formula; symmetry; system; method; remark; valence band maximum below the vacuum level [eV]
ordered WTe₀.₅Se₁.₅; R3m, no. 160; (101̄4) slab, from the bulk band edges; ML-HSE06; -; 5.06
scandium magnesium selenide (Sc₂MgSe₄); Fd3̄m, no. 227; (1 0 0) slab, from the bulk band edges; ML-HSE06; -; 6.29
gadolinium yttrium telluride (GdYTe₃); Fdd2, no. 43; (1 5 1) slab, from the bulk band edges; ML-HSE06; -; 5.34
Mn2GeO4; Pnma; (110) surface, from the bulk band edges; ML-HSE06; -; 6.65
francium lithium niobium sulfide (Fr₂LiNbS₄); P1̄, no. 2; (1̄ 1 1) slab, from the bulk band edges; ML-r²SCAN+rVV10; -; 5.22
InReO5; I-4; (100) surface, from the bulk band edges; ML-r2SCAN; -; 8.56
NdTeF; P4/nmm, no. 129; (0 0 1) slab, from the bulk band edges; ML-HSE06; 4f levels left out; 6.11
nickel magnesium oxide (NiMgO₂); R3̄m, no. 166; (112̄0) slab, from the bulk band edges; ML-r2SCAN; -; 5.31
Zr₃BaO₄F₆; Fm3̄m, no. 225; (1 1 1) slab, from the bulk band edges; ML-HSE06; -; 8.03
Ag₂B₂Se₃O; C2, no. 5; (0 0 1) slab, from the bulk band edges; ML-HSE06; -; 5.77
francium bismuth sulfide (FrBi₅S₈); C2/m, no. 12; (0 1 0) slab, from the bulk band edges; ML-r2SCAN; -; 5.16
Fe2(SeO4)3; R-3; (10-14) surface, from the bulk band edges; ML-r²SCAN+U; -; 8.75
SnMgGe₂O₆; C2/c, no. 15; (0 1 0) slab, from the bulk band edges; ML-HSE06; -; 6.39
lanthanum nickel manganese oxide (La₂NiMnO₆); R3̄, no. 148; (707̄1) slab, from the bulk band edges; ML-r²SCAN+U; -; 5.71
GeS₂; Pnnm, no. 58; (0 1 0) slab, from the bulk band edges; ML-r2SCAN; -; 6.48
Bi₃Hg₃S₂Cl₃O₄; P1̄, no. 2; (1 0 1̄) slab, from the bulk band edges; ML-HSE06; -; 6.69